Surrogate-model predictions

alpha-BeO, P-on-O substitution and one Na atom in place of a host Be atom side by side / estimated HSE06 (remark: shallow levels aren't counted) / transition level for 0/-1 relative to the VBM 4.24 eV
2H-WS2, In substituting for W paired with a Si_W substitution / surrogate HSE06 (remark: shallow levels aren't counted) / location of ε(-2/-3) above the valence band edge 1.12 eV
4H-SiC (space group P63mc), Ba on Si's site next to I on C's site / surrogate HSE06 (remark: shallow levels aren't counted) / location of ε(0/-1) above the valence band edge 2.69 eV
diamond cubic Si (space group Fd-3m), first-neighbour pair formed by Li substituting for Si and the Sb-on-Si substitution / ML-HSE06 (remark: shallow levels aren't counted) / transition level above valence band (+1/0) 0.08 eV
diamond-cubic Ge (space group Fd-3m), interstitial F next to interstitial vanadium (V, which isn't a vacancy) / ML-estimated HSE06 (remark: shallow levels aren't counted) / transition level above valence band (+1/0) 0.45 eV
romarchite (SnO), C substituting for O next to one Na atom in place of a host Sn atom / surrogate HSE06 (remark: shallow levels aren't counted) / thermodynamic charge transition level (+3/-1) from the valence band 0.59 eV
wurtzite ZnO (space group P63mc), single Ge atom replacing Zn and substitutional F on the O site side by side / ML-estimated HSE06 (remark: shallow levels aren't counted) / +3/+1 ionization level above the VBM 1.52 eV
monoclinic Ga2O3, complex of one O atom in an interstitial position and the F interstitial at nearest-neighbour separation / ML-predicted HSE06 (remark: shallow levels aren't counted) / ε(-1/-3) referenced to the valence band edge 3.53 eV
HfSiO4 (space group I41/amd), Be on Hf's site next to interstitial H / surrogate HSE06 (remark: shallow levels aren't counted) / thermodynamic charge transition level (-1/-3) from the valence band 6.16 eV
zinc-blende SiGe, Bi_Si substitutional defect and an extra H atom between lattice sites side by side, an ordered alloy / surrogate HSE06 (remark: shallow levels aren't counted) / transition level above valence band (+2/0) 0.02 eV
alpha-Al2O3, one Re atom in place of a host Al atom immediately neighbouring the Y_Al substitutional defect / surrogate HSE06 (remark: shallow levels aren't counted) / position of the +3/+2 level above the VBM 1.23 eV
HfZrO4 (space group Pc), nearest-neighbor pair of interstitial iron and tungsten replacing a hafnium atom, an ordered alloy / ML-predicted HSE06 (remark: shallow levels aren't counted) / +6/+5 thermodynamic level (from VBM) 0.77 eV
monoclinic ZrO2 (space group P21/c), W_Zr-Y_Zr complex / surrogate HSE06 (remark: shallow levels aren't counted) / transition level above valence band (-1/-2) 5.01 eV
monoclinic HfO2 (space group P21/c), Si_O substitution paired with a Cu atom at an interstitial site / ML-HSE06 (remark: shallow levels aren't counted) / +1/0 thermodynamic level (from VBM) 2.93 eV
w-AlN, Ag substituting for Al directly beside a single Fe interstitial / ML-estimated HSE06 (remark: shallow levels aren't counted) / ε(0/-1) referenced to the valence band edge 2.64 eV
cassiterite (SnO2), F-on-O substitution immediately neighbouring S on the O sublattice / ML-predicted HSE06 (remark: shallow levels aren't counted) / ε(+7/+5) referenced to the valence band edge 0.37 eV
cubic Sc2O3, nearest-neighbour configuration of the Li interstitial and interstitial C / surrogate HSE06 (remark: shallow levels aren't counted) / ε(+3/+2) referenced to the valence band edge 2.65 eV
2H-WSe2, complex of substitutional Ca on the W sublattice and a P_Se substitution / ML-HSE06 (remark: shallow levels aren't counted) / transition level for +1/0 relative to the VBM 0.09 eV
anatase TiO2, Sb_Ti-Si_O complex / ML-predicted HSE06 (remark: shallow levels aren't counted) / ε(+1/-1) above the valence band maximum 3.06 eV
rhombohedral LaAlO3, nearest-neighbor pair of Lu replacing a La atom and Ga on the Al site / surrogate HSE06 (remark: shallow levels aren't counted) / position of the +2/+1 level above the VBM 0.09 eV
wurtzite GaN (space group P63mc), complex of B in place of one Ga atom and Ti replacing a Ga atom / ML-estimated HSE06 (remark: shallow levels aren't counted) / (+1/0) level measured from the valence band maximum 2.8 eV
α-quartz SiO2, Nb-on-Si substitution with an extra O atom between lattice sites as its nearest neighbour / ML-HSE06 (remark: shallow levels aren't counted) / ε(-2/-3) − E_V 7.62 eV
tetragonal SrTiO3, boron on the strontium site paired with a Ba_Ti substitution / surrogate HSE06 (remark: shallow levels aren't counted) / +2/+1 level relative to the VBM 0.44 eV
InGaZnO4 (space group P2/m), B on the Ga sublattice paired with a vacancy on the In sublattice at nearest-neighbour distance, an ordered alloy / estimated HSE06 (remark: shallow levels aren't counted) / location of ε(+1/0) above the valence band edge 0.66 eV
C (space group Fd-3m), complex of a S_C substitution and a chlorine atom at an interstitial site / estimated HSE06 (remark: shallow levels aren't counted) / transition level above valence band (+2/+1) 0.88 eV
zinc-blende GaAs, B on Ga's site next to Ti on Ga's site / ML-predicted HSE06 (remark: shallow levels aren't counted) / +1/0 charge-state transition energy above the VBM 0.61 eV
bixbyite In2O3 (space group Ia-3), 1NN complex of the Sn-on-In substitution with substitutional In on the O site / ML-estimated HSE06 (remark: shallow levels aren't counted) / transition level above valence band (+1/0) 1.8 eV
β-Si3N4, Sn atom occupying a Si site next to Ta substituting for Si / ML-HSE06 (remark: shallow levels aren't counted) / (-2/-3) level measured from the valence band maximum 5.45 eV
h-BN, nearest-neighbor pair of an extra, interstitial Co atom and Al at a B site / surrogate HSE06 (remark: shallow levels aren't counted) / thermodynamic +1/0 level above the valence band 3.18 eV
ZB InP, nearest-neighbour configuration of the Re-on-In substitution and one Cd atom in place of a host In atom / estimated HSE06 (remark: shallow levels aren't counted) / +1/0 thermodynamic level (from VBM) 0.88 eV
zinc-blende GaSb, O on Sb's site next to Te on Sb's site / ML-predicted HSE06 (remark: shallow levels aren't counted) / position of the +2/0 level above the VBM 0.12 eV
zinc-blende ZnTe, Fe occupying one Zn site directly beside F at an interstitial site / estimated HSE06 (remark: shallow levels aren't counted) / transition level above valence band (+1/0) 0.05 eV